# Machine-learning estimates for known or invented materials (not calculations)

[ML-r²SCAN] InZr5S8 [No. 12]: unscreened plasma energy (minimum over polarisation directions) = 1.35 eV
[ML-r²SCAN] CeCuSi [P63/mmc]: E = 131 GPa
[ML-r²SCAN] Ba2Pd4GaSi3 [No. 115]: C12 = 49 GPa
[ML-r²SCAN] NaAlP2S6 [No. 163]: transverse elastic wave velocity vt = 2.67 km/s
[ML-r²SCAN] SrRh2Ge2 [I4/mmm]: C12 = 76 GPa
[ML-r²SCAN] Au5Ga3 [No. 123]: absorption cross section per unit volume of a small sphere in water from 400 to 700 nm = 13.6 μm²/μm³
[ML-r²SCAN] Hf5Cu [No. 65]: R at λ = 550 nm = 56.7 %
[ML-r²SCAN+rVV10] Y4Rh2Bi5 [No. 10]: formation enthalpy with spin-orbit coupling = -0.76 eV per atom